ML estimates for materials that may not exist

With ML-r2SCAN, we obtain for the (11-20) face of trigonal CdCaSrBaSi2O8 (P3m1, No. 156) an ionization energy of 5.81 eV.

With an ML model of the study of adsorption in HSE06 (starting from r2SCAN+rVV10's structures), we obtain for the (110) face of cubic BiCdRh (F-43m, No. 216) an oxygen adsorption energy calculated with the HSE06 hybrid functional of 1.36 eV.

Calculations on hexagonal Zn4ErAg (P6/mmm, No. 191) with ML-r2SCAN yield a bulk elastic modulus of 89 GPa.

Calculations on V on GaN(000-1) with ML-r2SCAN yield an interface energy of -0.64 J/m^2.

With ML-rev-vdW-DF2, we obtain for the (10-2) face of triclinic Bi8Al6Ti2Te15S4 (P1, No. 1) an electron work function of 4.50 eV.

Calculations on the Dy2O3(110)/Mg2SiO4(101) interface with ML-r2SCAN+rVV10 with HSE06 band edges (remark: 4f levels left out) yield a valence band offset ΔEv (positive if lower in Mg2SiO4) of 0.52 eV.

Calculations on Sc4Co3Ga (P4/mbm) with ML-r2SCAN yield a formation energy from the elements of -0.37 eV atom⁻¹.

Calculations on trigonal HfCdH6 (P-31c, No. 163) with ML-r2SCAN+rVV10 yield an elastic shear modulus of 26.4 GPa.